Machine-learning estimates, not calculations

We ran estimated DFT-HSE06 on the sodium–yttrium complex (Na(i)–Y(Zr)) in baddeleyite (zirconia) and found that its binding energy (positive if they attract) (Fermi level at the host's own trapped hole's level) is 0.04 eV.